Rough figures, taken from calculations and perturbed at random

| formula | system | method | remark | result |
|---|---|---|---|---|
| monoclinic HfO2 | In on Hf's site next to Si on Hf's site | approximate HSE06 | the host may rearrange around In_Hf–Si_Hf(+1) | ε(+1/0) above the valence band maximum 0.13 eV |
| β-Ga2O3 | one Ca atom in place of a host Ga atom as a nearest neighbour of Li substituting for Ga | approximate HSE06 | the host may rearrange around Ca_Ga–Li_Ga(+1) | thermodynamic +1/0 level above the valence band 0.31 eV |